Surrogate-model predictions

[ML-predicted r²SCAN+rVV10] Fm-3m Cu(100) on Cmcm Pd3S(001): work of separation = 3 J/m²
[ML-predicted r²SCAN+rVV10] SrAg5(0001)/WSe2(0001) stack (remark: this method failed a lab check: work of separation): work of separation = 0.8 J/m²
[ML-predicted r²SCAN+rVV10] ScAl3(100)/SrHfO3(101) stack (remark: this method failed a lab check: work of separation): work of separation = 1.8 J/m²
[ML-predicted r²SCAN+rVV10] Mg3NF3(100)/WSe2(0001) stack: work of separation = 0.5 J/m²
[ML-predicted r²SCAN+rVV10] YSF(0001)/Bi2O2S(021) stack: work of separation = 1 J/m²
[ML-predicted r²SCAN+rVV10] Cr(110) bonded to ScPO4(100) (remark: this method failed a lab check: a work of adhesion's change between two substrates): work of separation = 0.9 J/m²
[ML-predicted r²SCAN+rVV10] YbPd(111)/YB4(100) stack: work of separation = 3 J/m²
[ML-predicted r²SCAN+rVV10] P6/mmm ScB2(11-20) on Fm-3m Ag(110): work of separation = 2.2 J/m²
[ML-predicted r²SCAN+rVV10] Hf2Ge(101)/Ru5Si3(010) stack: work of separation = 4.2 J/m²
[ML-predicted r²SCAN+rVV10] Fd-3m MgSc2S4(110) on I41/amd TiO2(101): work of separation = 0.8 J/m²
[ML-predicted r²SCAN+rVV10] P63/mcm Ta5N6(0001) on I4/mcm Hf2Ge(112): work of separation = 3.8 J/m²
[ML-predicted r²SCAN+rVV10] NdCd(111)/Sr2PdO3(001) stack (remark: this method failed a lab check: work of separation): work of separation = 1.4 J/m²
[ML-predicted r²SCAN+rVV10] TbHg(110)/FeB(110) stack: work of separation = 3 J/m²
[ML-predicted r²SCAN+rVV10] LaCd(110)/TmIn3(110) stack: work of separation = 1.9 J/m²
[ML-predicted r²SCAN+rVV10] Pnma NiSi(001) on Pna21 MgSiN2(010) (remark: this method failed a lab check: work of separation): work of separation = 2.5 J/m²
[ML-predicted r²SCAN+rVV10] P6322 Ni3N(10-11) on Fd-3m LaMg2(110): work of separation = 3.6 J/m²
[ML-predicted r²SCAN+rVV10] LaGa2(10-12)/Co2FeAl(110) stack: work of separation = 2.5 J/m²